Estimates, from a fitted model

# ML-estimated phonon thermal conductivity [W/m·K]; ML-estimated Young's modulus [gigapascals]; ML-estimated modulus of rigidity [GPa]; ML-estimated bulk modulus [GPa]; ML-estimated melting temperature [K]
Yb₀.₈₈₃₆Ca₀.₀₅₆₄Fe₄Sb₁₂.₀₇ = 1.2 127 53 90 1143
Y4RhCd (space group F-43m) = 1.7 73 26.7 65 1265
Sb₂SeCl = 0.9 32.0 12.7 31 696
TiCoBi = 10 159 62 130 1507
AgAsS = 0.63 38.2 14.4 50 889
Ca₀.₉₈Fe₂Ru₂Sb₁₂.₀₈ (space group Im-3) = 1.6 128 53 100 1179
Ag0.87InZn0.13Se2 = 0.45 40.6 15.0 46 1139
Ce₀.₉₆Dy₀.₀₄Mg₀.₆Sb₂ = 1.5 81 32.4 62 1550
Rb₃InN₂ = 1.5 33.2 12.6 30 844
K₇ZnAg₆Sb₅ = 0.56 30.4 11.7 24 918
SmPO = 5.7 135 55 110 1924
Co2SnN2 = 9 195 77 150 1198
BaSrSn2Ge2 = 1.4 57 23.1 40 1147
Ca₂EuP₂ = 3.2 76 31.3 46 1857
RhZn₂Sb₂ = 2.4 103 38.5 90 1108
CaBe₂Sb₂ (space group P-3m1) = 7.5 77 32.0 57 1473
Ba3In2P4 = 1.4 62 24.6 43 1451
Sr₃AlP₀.₀₁Sb₂.₉₉ = 1.1 53 21.8 36 1446
Ba0.92Fe4P0.06Sb11.98 = 1.9 129 55 90 1157
AlN₀.₉₄C₀.₀₆ (space group P6₃mc) = 120 322 133 210 2685
Ca0.588Ba0.392Fe4Sb12.08 = 1.6 123 52 90 1139
Na₂TiCdPt₂ = 2.4 78 29.4 72 1111
Ce0.91Fe3.8Sb11.97Ru0.2 = 1.5 141 59 90 1205
In₀.₉₆Ga₀.₀₄As = 13 72 28.9 59 1149
Y12Ni6Si = 2.1 70 26.0 63 1234
Zr₄Ge₂Ru = 5.6 189 72 140 2100
Cd₂In₄Sb₃Si₂As₅ = 3.7 68 27.1 62 967
Sb₂SeI = 0.69 30.4 12.1 29 741
LaCrTe3 = 1.5 71 28.3 59 1530
GeIrSe = 13 225 93 160 1602
InSeRh₅ = 4.1 184 68 180 1532
Ba₂HgSe₅ = 0.54 43.1 16.5 33 1144